CeVN3 [P2_1/m, #11] | ML-r2SCAN | electron effective mass: 6 m_e